{"formula": "TiNa3CsO4", "sg": "P-1", "xc": "ML-r²SCAN", "static relative permittivity": 7.8}
{"formula": "AlZnBO4", "sg": "Cmcm", "case": "substitutional In on the Zn site (InZn)", "xc": "ML-r2SCAN with HSE06 band edges", "remark": "further charges may be stable", "trap level Et − Ev (0/+1) [eV]": 4.72}
{"formula": "AgDySe2", "sg": "I4_1md", "xc": "ML-r²SCAN", "conduction-band effective mass [m_0]": 0.247}
{"formula": "NaCuMoO5H", "sg": "Pnma", "xc": "ML-r²SCAN", "conduction-band effective mass [m_0]": 9.9}
{"formula": "Co2Os(103) surface", "sg": "I4/mmm", "xc": "an ML model of the study of adsorption in HSE06+D4 (starting from r2SCAN's structures)", "S adsorption energy (HSE06+D4) [eV]": -2.67}
{"formula": "a-Ta0.6La0.4O2.1 on top of 1L WSe2", "xc": "ML-r2SCAN with hybrid band edges", "remark": "a learned potential made the glass; this method failed a lab check", "conduction band offset (Ta0.6La0.4O2.1 relative to WSe2) [eV]": 1.50}
{"formula": "lanthanum niobium oxide glass (Nb/(La+Nb) = 0.45)", "xc": "ML-r2SCAN with HSE06's shift", "remark": "a learned potential made the glass; this method failed a lab check", "estimated optical band gap (Tauc) [eV]": 4.68}
{"formula": "Zr(0001) on LiTaO3(10−10) (lithium niobate structure)", "xc": "ML-r2SCAN+rVV10 with HSE06 band edges", "Schottky barrier Φn [eV]": 0.69}
{"formula": "hexagonal NbN(10-10) contact on tetragonal BiOI(001)", "xc": "ML-r2SCAN+rVV10 with HSE06 band edges", "remark": "this method failed a lab check", "Schottky barrier Φn [eV]": 0.73}
{"formula": "magnesium germanium nitride", "sg": "R-3m", "case": "Ge_N + N_Ge antisite pair, charge: 0", "xc": "ML-r²SCAN", "energy cost of swapping two nearby atoms [eV]": 9.60}
{"formula": "strontium orthoplumbate(116) surface", "sg": "I4/mmm", "xc": "ML-r2SCAN+rVV10", "ionization potential [eV]": 5.01}
{"formula": "ScPuVO6", "sg": "C2", "xc": "ML-r²SCAN", "conduction-band effective mass [m_0]": 10.5}
{"formula": "W8Ag2NbMg8Y10", "sg": "Cmce", "xc": "ML-r²SCAN", "estimated bandgap energy [eV]": 0.00}
{"formula": "bilayer HfZrS6", "xc": "ML-r2SCAN+rVV10", "remark": "this method failed a lab check", "work of separation W_sep [J/m²]": 0.325}
{"formula": "C22H20N2O18U2", "sg": "P-1", "xc": "ML-HSE06", "high-frequency dielectric constant ε∞": 2.86}
{"formula": "Ti(0001) bonded to HfGeO4(001)", "xc": "ML-r2SCAN+rVV10", "remark": "this method failed a lab check", "W_sep [J/m²]": 3.75}
{"formula": "W2Mg2Li2O9", "sg": "P3c1", "case": "substitutional Cl on the O site (ClO)", "xc": "ML-r2SCAN with HSE06 band edges", "remark": "further charges may be stable", "trap level Et − Ev (0/+1) [eV]": 3.95}
{"formula": "wurtzite-derived cadmium germanium nitride(100) surface", "case": "from the bulk band edges", "xc": "ML-HSE06", "ionization potential [eV]": 6.41}
{"formula": "Mn2CaNa3O6", "sg": "C2", "xc": "ML-r2SCAN+U", "K0 [GPa]": 102}
{"formula": "a-Nd0.7Ta0.3O1.54N0.17 on top of 1L WSe2", "xc": "ML-r2SCAN with hybrid band edges", "remark": "a learned potential made the glass; this method failed a lab check; 4f levels left out", "conduction band offset (Nd0.7Ta0.3O1.54N0.17 relative to WSe2) [eV]": 2.47}
{"formula": "Zr4Sb25", "sg": "I-43m", "xc": "ML-r²SCAN", "modulus of rigidity (G) [GPa]": 22.7}
{"formula": "Hf3Zr6Ti4Mn6Ge2Au4", "sg": "C2/m", "xc": "ML-r²SCAN", "K0 [GPa]": 118}
{"formula": "In5ScS4(10-11) surface", "sg": "P-3", "xc": "ML-r²SCAN", "work function Φ [eV]": 4.15}
{"formula": "Al2Ge2O7", "sg": "P-3m1", "xc": "ML-r²SCAN", "conduction-band effective mass [m_0]": 0.40}